Cu₂CdSnSeS₃ in Cm, no. 8 by ML-HSE → estimated band gap 0.99 eV
ScMn2H4 in Pnna by ML-HSE → estimated band gap 0.15 eV
CaHfF6 in Cmme by ML-HSE → estimated band gap 9.45 eV
LaUI₅ in P2₁/m, no. 11 by ML-HSE → estimated band gap 0.74 eV
V₂Mo₂O₁₁ in P1, no. 1 by ML-HSE → estimated band gap 2.65 eV
K6AlVO6 in Cm by ML-HSE → estimated band gap 2.64 eV
Rb₃Er₂RhS₆ in C2/m, no. 12 by ML-HSE (remark: 4f levels left out) → estimated band gap 2.61 eV
Ca4SiO6 in I-42d by ML-HSE → estimated band gap 5.49 eV